# Surrogate-model predictions for materials that may not exist (not simulated directly)

We ran ML-r2SCAN on cubic In9Al3Sn in P-43m and found that its ΔE_f is 0.1 eV/atom.
When the InGaP (18.75% In)/In0.125Al0.875As0.6875P0.3125 heterojunction grown on Si0.75Ge0.25(001) is calculated with ML-HSE06 + spin-orbit coupling (remark: this method failed a lab check), the valence band step from the second layer to the first layer is 0.0 eV.